Estimates for ideal, clean interfaces

We ran estimated r2SCAN+rVV10 on a Tl(0001) coating on CoSi₂(111) (remark: this method has passed no lab check, and failed one on pairs that react) and found that its work of interfacial separation per unit area is 1.5 J/m^2.
We ran estimated r2SCAN+rVV10 on tetragonal Nb₃Si₂(100)/InSe(0001) (P6₃/mmc) (remark: this method failed a lab check: work of separation) and found that its interface separation energy is 1.8 J/m^2.
When fcc Ni(100)/β-W(100) is calculated with estimated r2SCAN+rVV10, the interface separation energy is 5.7 J/m^2.
We ran estimated r2SCAN+rVV10 on α-MoB(001)/cubic PmPo(100) and found that its interface separation energy is 2.1 J/m^2.
We ran estimated r2SCAN+rVV10 on fcc Co(100)/orthorhombic Na₂PtO₂(001) (remark: this method failed a lab check: work of separation) and found that its interface separation energy is 1.1 J/m^2.
We ran estimated r2SCAN+rVV10 on Fd-3m HfMo2(100) on Pnma Cr3C2(001) and found that its interface separation energy is 5.2 J/m^2.
When tetragonal Mo₂B(101)/hexagonal Ti(101̄0) is calculated with estimated r2SCAN+rVV10, the interface separation energy is 5.3 J/m^2.
When tetragonal Ba₃TiS₅(001)/cubic SrZrO₃(100) is calculated with estimated r2SCAN+rVV10, the interface separation energy is 1 J/m^2.
When cubic TiRu(110)/rhombohedral LaCuO₃(112̄0) is calculated with estimated r2SCAN+rVV10, the interface separation energy is 5.2 J/m^2.
We ran estimated r2SCAN+rVV10 on fcc Pt(111)/cubic Co₂MnSi(110) and found that its interface separation energy is 4.6 J/m^2.
When P6/mmm TaB2(10-11) on Fm-3m HfB12(110) is calculated with estimated r2SCAN+rVV10, the interface separation energy is 3.4 J/m^2.
When MAX-phase Zr₂InN(101̄0)/hexagonal ScB₂(101̄1) is calculated with estimated r2SCAN+rVV10, the interface separation energy is 1.7 J/m^2.
We ran estimated r2SCAN+rVV10 on hexagonal Ti₂AlC(0001)/rock-salt HoS(100) and found that its interface separation energy is 2.3 J/m^2.
When Pnnm CrB4(100) on F-43m CdS(110) is calculated with estimated r2SCAN+rVV10 (remark: this method failed a lab check: work of separation), the interface separation energy is 2.1 J/m^2.
We ran estimated r2SCAN+rVV10 on cubic VN(100)/cubic ZrRh₃(111) and found that its interface separation energy is 2.6 J/m^2.
When P63mc Ru7B3(0001) on P63/mmc C(0001) is calculated with estimated r2SCAN+rVV10, the interface separation energy is 1.1 J/m^2.